1. wolframite-type zinc tungstate, Cr atom occupying a Zn lattice site (CrZn): ML-HSE06 (remark: further charges may be stable) transition level above valence band (0/-1) 4.34 eV
2. triclinic Al<sub>27</sub>As<sub>26</sub>N [P1, No. 1], S atom occupying a N lattice site (SN): ML-r²SCAN with HSE06 band edges (remark: further charges may be stable) transition level above valence band (0/-1) 1.93 eV
3. Mg2ZnN2 [I4/mmm], C on N's site: ML-r²SCAN with HSE06 band edges (remark: further charges may be stable) transition level above valence band (0/-1) 0.79 eV
4. Ag2Al2TeSe3 [C2], N on Se's site: ML-r²SCAN+rVV10 with HSE06 band edges (remark: further charges may be stable) transition level above valence band (0/-1) 0.18 eV
5. ε-thulium sesquisulfide, Tm self-interstitial (Tm<sub>i</sub>): ML-r²SCAN+rVV10 with HSE06 band edges (remark: further charges may be stable; 4f levels left out) transition level above valence band (0/-1) 3.47 eV
6. cubic CaS (calcium sulphide) [Fm-3m, No. 225], Ge atom occupying a S lattice site (GeS): ML-DD-RSH-CAM (remark: further charges may be stable) transition level above valence band (0/-1) 2.78 eV
7. tetragonal Be<sub>2</sub>TeS [I-42d, No. 122], N atom occupying a S lattice site (NS): ML-r²SCAN with HSE06 band edges (remark: further charges may be stable) transition level above valence band (0/-1) 0.18 eV
8. Ba2Sn3O8 [C2/m], N on O's site: ML-r²SCAN with HSE06 band edges (remark: further charges may be stable) transition level above valence band (0/-1) 1.97 eV
9. triclinic AlCuBTe<sub>2</sub>S [P-1, No. 2], missing Te atom (VTe): ML-DD-RSH-CAM (remark: further charges may be stable) transition level above valence band (0/-1) 1.43 eV
10. MgCr2O7 [P21], interstitial O: ML-HSE06 (remark: further charges may be stable) transition level above valence band (0/-1) 2.97 eV
11. tetragonal CsAlF<sub>4</sub> (cesium tetrafluoroaluminate) [P4/mbm, No. 127], Mg atom occupying an Al lattice site (MgAl): ML-r²SCAN with HSE06 band edges (remark: further charges may be stable) transition level above valence band (0/-1) 2.88 eV
12. tetragonal Cu<sub>2</sub>CdO<sub>4</sub> [I4<sub>1</sub>/a, No. 88], missing O atom (VO): ML-DD-RSH-CAM (remark: further charges may be stable) transition level above valence band (0/-1) 1.76 eV
13. Ag2SnGeS4 [Pmn21], N on S's site: ML-HSE06 (remark: further charges may be stable) transition level above valence band (0/-1) 0.32 eV
14. trigonal GaGeP [P3m1, No. 156], O atom occupying a P lattice site (OP): ML-r²SCAN with HSE06 band edges (remark: further charges may be stable) transition level above valence band (0/-1) 0.51 eV
15. orthorhombic Hg<sub>2</sub>As<sub>3</sub>P [P2<sub>1</sub>2<sub>1</sub>2<sub>1</sub>, No. 19], Ge atom occupying a P lattice site (GeP): ML-DD-RSH-CAM (remark: further charges may be stable) transition level above valence band (0/-1) 0.01 eV
16. tetragonal YAlGeS<sub>4</sub> [I-4, No. 82], missing Y atom (VY): ML-r²SCAN with HSE06 band edges (remark: further charges may be stable) transition level above valence band (0/-1) 0.43 eV
17. Cu2GeSiTe2Se2 [Fmm2], Cu vacancy: ML-r²SCAN+rVV10 with HSE06 band edges (remark: further charges may be stable) transition level above valence band (0/-1) 0.03 eV
18. CuAlO2 [R-3m], C on O's site: ML-HSE06 (remark: further charges may be stable) transition level above valence band (0/-1) 1.67 eV
19. Zn2P2Se6 [R-3], Br on Se's site: ML-r²SCAN+rVV10 with HSE06 band edges (remark: further charges may be stable) transition level above valence band (0/-1) 1.23 eV
20. cubic Cd<sub>7</sub>ZnTe<sub>8</sub> [F-43m, No. 216], Li atom occupying a Zn lattice site (LiZn): ML-DD-RSH-CAM (remark: further charges may be stable) transition level above valence band (0/-1) 0.05 eV
21. GaVO4 [Cmcm], N on O's site: ML-HSE06 (remark: further charges may be stable) transition level above valence band (0/-1) 2.26 eV
22. trigonal Hf<sub>2</sub>N<sub>2</sub>S [P-3m1, No. 164], Al atom occupying a Hf lattice site (AlHf): ML-HSE06 (remark: further charges may be stable) transition level above valence band (0/-1) 0.00 eV
23. rhombohedral Sr<sub>3</sub>Ca<sub>9</sub>N<sub>8</sub> [R-3, No. 148], missing Ca atom (VCa): ML-HSE06 (remark: further charges may be stable) transition level above valence band (0/-1) 0.69 eV
24. monoclinic SnAsSe [C2/m, No. 12], missing Se atom (VSe): ML-r²SCAN+rVV10 with HSE06 band edges (remark: further charges may be stable) transition level above valence band (0/-1) 0.51 eV